Estimates only: a machine-learned model predicted what each named method would give, and no value below is a calculation or measurement. Some random noise has been added.

When C_i–Zn_Ge in rutile GeO2 is treated with estimated HSE06, the binding energy (positive if they attract) (between neutral defects) is 3.8 eV.
The estimated HSE06 result for the association energy (> 0 is attractive) for neutral pair from neutral constituents of a complex of the Mn interstitial and a Bi substitutional on O in rutile tin dioxide is 0.4 eV.
For vanadium in an interstitial position neighboring an antimony atom occupying a lanthanum lattice site in hexagonal La2O3 (No. 164), the binding energy (positive if they attract) (between neutral defects) at the estimated HSE06 level of theory is 2.1 eV.
In estimated HSE06, the pair binding energy (neutral pair from neutral constituents, isolated defects minus complex) associated with a Br_Se-Te_Se pair in ZnSe is 0.6 eV.
Our estimated HSE06 estimate of the pairing energy for neutral pair from neutral constituents (energy released on pairing) for Bi on O's site next to interstitial Na in ZrSiO4 (I41/amd) is 2.9 eV.
Estimated HSE06 predicts the pair binding energy for neutral pair from neutral constituents (positive if bound) for Cl on N's site next to interstitial Cr in h-BN (P63/mmc) to be 2.6 eV.
For a system consisting of MoS2 monolayer containing a single copper adatom and the bromine-on-S substitution as nearest neighbours, the estimated HSE06 pair binding strength (energy by which the neutral pair lies below its separate neutral constituents) is about 1.5 eV.
Next is a complex of S at an interstitial site and H at an interstitial site in wurtzite beryllium monoxide, where estimated HSE06 puts the Eb for neutral pair from neutral constituents (energy cost of separating the pair) at 4.5 eV.
For a C–Cl defect pair (CAl–ClO) in corundum (Al₂O₃), the binding energy Eb (neutral pair from neutral constituents, > 0 is attractive) expected from estimated HSE06 is 0.96 eV.
Property: binding energy (positive if they attract) (between neutral defects); system: the complex formed by a C-for-Zr substitution and a Sr-for-Hf substitution in ordered Hf0.5Zr0.5O2 (Pc, an ordered alloy); estimated HSE06 value: 1.0 eV.
Next is As on Zr's site next to interstitial Zn in monoclinic ZrO2 (P21/c), where estimated HSE06 puts the binding energy E_b for neutral pair from neutral constituents (positive means attraction) at about 2.5 eV.
Turning to a complex of interstitial Li and a vacant O site (Liᵢ–Vac_O) in monoclinic zirconium oxide, the estimated HSE06 binding energy (positive if they attract) (between neutral defects) amounts to 1.0 eV.
Checked the estimated HSE06 pair binding energy for neutral pair from neutral constituents (positive if bound) for Ti_i-O_S in 2H-tungsten(IV) sulfide (P63/mmc, No. 194) and got about 1.2 eV.
Next is Pd substituting for Si paired with Sb substituting for Si (Pd_{Si}–Sb_{Si}) in alpha-quartz SiO2, where estimated HSE06 puts the binding energy (positive if they attract) (between neutral defects) at 6.35 eV.
